Q: What does ML-r2SCAN give for Ni5Ga6 (Ibam)?
A: The plasma frequency is 3.99 eV.

Task: estimate the ML-r2SCAN result for Ti3NiBi (P3m1).
Answer: plasma frequency 1.92 eV

Task: estimate the ML-r2SCAN result for Hf3CuAl3Si2 (P-62m).
Answer: plasma frequency 2.31 eV

Q: What does ML-r2SCAN give for Mg8Pt2Cu (C2/m)?
A: The plasma frequency is 5.82 eV.

Q: What does ML-r2SCAN give for BaThGe4 (Immm)?
A: The plasma frequency is 3.92 eV.

Q: What does ML-r2SCAN give for SrNiCu (P-6m2)?
A: The plasma frequency is 4.24 eV.

Q: What does ML-r2SCAN give for InCo9AsP (Pmmn)?
A: The plasma frequency is 2.95 eV.

Q: What does ML-r2SCAN give for Ni2Pt6Au (C2/m)?
A: The plasma frequency is 4.50 eV.